According to ML-r2SCAN+U, Li5FeF8 in #65 (remark: without LO-TO splitting) has a top zone-centre optical mode of 580 1/cm.
At the ML-r²SCAN level, NaBiSe2 in #166 (remark: without LO-TO splitting) shows a top zone-centre optical mode of 178 1/cm.